Read every value below as a machine-learned estimate of what the stated method would give, not as a calculation or measurement. Some random noise has been added.

Q: What is the ML-r²SCAN best-site segregation energy (interface minus semiconductor interior) for aluminum at a site normally held by Si in the interfacial region of GdSi2/Si (001) (remark: an idealized interface)? A: -1.5 eV.
ML-r²SCAN | tin at a site normally held by Si in the interfacial region of HfGe (FeB type)/SiGe (001) (remark: an idealized interface) | minimum segregation energy (interface minus semiconductor interior, at the most favourable site) | 0.2 eV
If you need the segregation energy (best interface site versus semiconductor bulk, negative values favour pile-up) for the Rh/Si (001) heterointerface hosting an interstitial tantalum atom (remark: an idealized interface), ML-r²SCAN gives -2.59 eV.
The ML-r²SCAN functional places the segregation energy (best interface site versus semiconductor bulk, negative values favour pile-up) for substitutional arsenic at the interface of Si (001) with an overlayer of Re (remark: an idealized interface) at -1.5 eV.
For a system consisting of selenium substituting for Si where Ti2Cu3 meets Si (001) (remark: an idealized interface), the ML-r²SCAN segregation energy (minimum dopant energy over interface sites minus its energy within the semiconductor) is about -2.3 eV.
When the Ca/SiGe (110) interface with phosphorus at a site normally held by Si (remark: an idealized interface) is treated with ML-r²SCAN, the interfacial segregation energy (energy at the preferred interface site, taking the semiconductor interior as zero) is -1.39 eV.
What does ML-r²SCAN give for the bulk-to-interface segregation energy of a single antimony atom replacing Si at the plane of contact between Hf5Si3 and Si (111) (remark: an idealized interface)? -0.88 eV.
Density functional theory with ML-r²SCAN puts the best-site segregation energy for one sulfur atom in place of a host Si atom at the Si (110) face beneath a layer of Ag (fcc) (remark: an idealized interface) at -2.28 eV.
